Predictions of a model fitted to DFT for real and hypothetical materials (not calculations):

Bi1 Hf1 Te3 Zr3 [No. 187] was studied in ML-r2SCAN, where its ρλ figure of merit along the worst transport axis equals 48 ×10⁻¹⁶ Ω m².